ML estimates for possibly hypothetical materials (not simulated directly).

Hf-Mn-Rh-Ir compound HfMnRhIr (space group #216), (210)-oriented surface by ML-r²SCAN -> surface energy per unit area 2.4 J/m2